LaPt2 on a gallium nitride (000-1) substrate; ML-r2SCAN with HSE06 band edges (remark: this method failed a lab check); n-type Schottky barrier 1.81 eV
Zr2Ga on a beryllium telluride (001) substrate; ML-r2SCAN with HSE06 band edges (remark: this method failed a lab check); n-type Schottky barrier 1.72 eV
Nb3Rh on a gallium nitride (10-10) substrate; ML-r2SCAN with HSE06 band edges (remark: this method failed a lab check); n-type Schottky barrier 0.81 eV
Mg3La on AlN(000-1); ML-r2SCAN with HSE06 band edges (remark: this method failed a lab check); n-type Schottky barrier 1.69 eV
IrGa on an O-terminated diamond(110) substrate; ML-r2SCAN with HSE06 band edges (remark: this method failed a lab check); n-type Schottky barrier 3.75 eV
molybdenum sesquisulfide on a diamond(111) substrate; ML-r2SCAN with HSE06 band edges (remark: this method failed a lab check); n-type Schottky barrier 3.91 eV
Ti3Rh5 on O-terminated diamond(111); ML-r2SCAN with HSE06 band edges (remark: this method failed a lab check); n-type Schottky barrier 3.63 eV
YH2 on SiGe(110); ML-r2SCAN with HSE06 band edges (remark: this method failed a lab check); n-type Schottky barrier 0.57 eV
YGa on a gallium antimonide (001) substrate; ML-r2SCAN with HSE06 band edges (remark: this method failed a lab check); n-type Schottky barrier 0.23 eV
YPt2 on an AlGaAs2(001) substrate; ML-r2SCAN with HSE06 band edges (remark: this method failed a lab check); n-type Schottky barrier 0.67 eV
hafnium nitride on a SiGe(110) substrate; ML-r2SCAN with HSE06 band edges (remark: this method failed a lab check); n-type Schottky barrier 0.79 eV
IrTe2 on AlN(0001); ML-r2SCAN with HSE06 band edges (remark: this method failed a lab check); n-type Schottky barrier 2.03 eV
Pt3In on a silicon(111) substrate, with interfacial Ga; ML-r2SCAN with HSE06 band edges (remark: this method failed a lab check); n-type Schottky barrier 0.76 eV
yttrium monosulfide on a diamond(001) substrate; ML-r2SCAN with HSE06 band edges (remark: this method failed a lab check); n-type Schottky barrier 4.53 eV
lanthanum tristannide on a 3C-SiC(110) substrate; ML-r2SCAN with HSE06 band edges (remark: this method failed a lab check); n-type Schottky barrier 0.66 eV
CuGa2 on O-terminated diamond(001); ML-r2SCAN with HSE06 band edges (remark: this method failed a lab check); n-type Schottky barrier 3.61 eV
TaPt2 on β-Ga2O3(100); ML-r2SCAN with HSE06 band edges (remark: this method failed a lab check); n-type Schottky barrier 0.56 eV
tungsten diboride on an AlGaN2(0001) substrate; ML-r2SCAN with HSE06 band edges (remark: this method failed a lab check); n-type Schottky barrier 2.31 eV
W2B on F-terminated diamond(001); ML-r2SCAN with HSE06 band edges (remark: this method failed a lab check); n-type Schottky barrier 1.30 eV
Ta2Co on a germanium(111) substrate; ML-r2SCAN with HSE06 band edges (remark: this method failed a lab check); n-type Schottky barrier 0.59 eV
Zr2Ag on a N-terminated diamond(001) substrate; ML-r2SCAN with HSE06 band edges (remark: this method failed a lab check); n-type Schottky barrier 3.55 eV
RhBi on AlP(001); ML-r2SCAN with HSE06 band edges (remark: this method failed a lab check); n-type Schottky barrier 0.83 eV
Hf3Rh5 on a silicon(111) substrate; ML-r2SCAN with HSE06 band edges (remark: this method failed a lab check); n-type Schottky barrier 0.58 eV
Nb4N5 on a β-Ga2O3(100) substrate; ML-r2SCAN with HSE06 band edges (remark: this method failed a lab check); n-type Schottky barrier 0.30 eV
NiSi2 on GaN(10-10); ML-r2SCAN with HSE06 band edges (remark: this method failed a lab check); n-type Schottky barrier 0.72 eV
Zr6FeAl2 on a Ga2AsSb(110) substrate; ML-r2SCAN with HSE06 band edges (remark: this method failed a lab check); n-type Schottky barrier 0.05 eV
tungsten diphosphide on an AlGaSb2(110) substrate; ML-r2SCAN with HSE06 band edges (remark: this method failed a lab check); n-type Schottky barrier 0.41 eV
ditantalum silicide on a β-Ga2O3(100) substrate; ML-r2SCAN with HSE06 band edges (remark: this method failed a lab check); n-type Schottky barrier 0.28 eV
VIr3 on a cadmium selenide (000-1) substrate; ML-r2SCAN with HSE06 band edges (remark: this method failed a lab check); n-type Schottky barrier 0.31 eV
ErGa3 on a Cd2SeTe(110) substrate; ML-r2SCAN with HSE06 band edges (remark: this method failed a lab check; 4f levels left out); n-type Schottky barrier -0.27 eV
PtGa2 on InP(001); ML-r2SCAN with HSE06 band edges (remark: this method failed a lab check); n-type Schottky barrier 0.46 eV
TaCo2Ga on a silicon(111) substrate; ML-r2SCAN with HSE06 band edges (remark: this method failed a lab check); n-type Schottky barrier 0.48 eV